ML-HSE gives CdSe2Zn (space group P1, No. 1) an electronic permittivity of 6.1.